# A fitted model's guesses for materials that may not exist (not first-principles results)

[ML-r2SCAN meta-GGA] KNb3Cl8 (Cmce): heat of formation = -1.71 eV/atom